Machine-learning estimates, not calculations

formula	space group	system	functional	remark	result
corundum (Al$_2$O$_3$)	-	Zr-Mn pair (Zr$_\text{Al}$–Mn$_\text{i}$)	estimated HSE06	shallow levels aren't counted	transition level ε(0/-) measured from the VBM 6.97 eV
bixbyite In$_2$O$_3$	-	La-Sn pair (LaIn–SnIn)	ML-HSE06	-	E$_b$ (positive if bound) for La$_\text{In}$[0] + Sn$_\text{In}$[+] ⇌ (La$_\text{In}$-Sn$_\text{In}$)[+] 0.07 eV
Sc2O3	Ia-3	Zr migration by the interstitial mechanism, bixbyite, charge +2	estimated r2SCAN	-	migration barrier 2.06 eV
GaN	-	La-Fe pair (La$_\text{Ga}$–Fe$_\text{i}$)	ML-estimated HSE06	shallow levels aren't counted	transition level ε(+/0) measured from the VBM 2.63 eV